Crystal; Symmetry; Theory; Result
V3Mo2Rh; #123; ML-r²SCAN; degree of transport spin polarisation -4 %
LaPd5In4; #123; ML-r²SCAN; ε_2 at 1.25 eV excluding the intraband (Drude) term 16.0
Sc2GaGe2Au; #12; ML-r²SCAN; visible transmittance T_vis at a film thickness of 10 nm 19.7 %
Y9Ni2Ge2B2; #71; ML-r²SCAN; real dielectric function ε_1(633 nm) 2.0
ZrPdSi2; #63; ML-r²SCAN; shear-wave speed c_s 3.26 km/s
Na2Sc(CO3)(PO4); #11; ML-r²SCAN; frequency of the highest phonon mode 1614 cm⁻¹
SrMg7In8S20; #164; ML-r2SCAN+rVV10; single-crystal elastic constant C13 29 GPa
La2Pd4GaSb3; #191; ML-r²SCAN; volume-normalized absorption cross section of a small nanosphere in water (700–1350 nm) 7.66 μm²/μm³